Machine-learning estimates, not calculations

## Im3̄m Nb(110) on a P2₁/c MoO₂(101̄) substrate
estimated r2SCAN+rVV10 results
work of separation W_sep: 3.5 J m-2

## cubic perovskite-structured SrMoO₃(110) covered by Hf(0001)
estimated r2SCAN+rVV10 results
remark: this method has passed no lab check, and failed one on pairs that react
work of separation W_sep: 3.4 J m-2

## P2₁3 PdGa(111) on a R3̄m SrNiF₆(112̄0) substrate
estimated r2SCAN+rVV10 results
remark: this method failed a lab check: work of separation
work of separation W_sep: 2.2 J m-2

## I4/mcm V₅Si₃(101) on a P3̄m1 Sc₂C(0001) substrate
estimated r2SCAN+rVV10 results
work of separation W_sep: 3 J m-2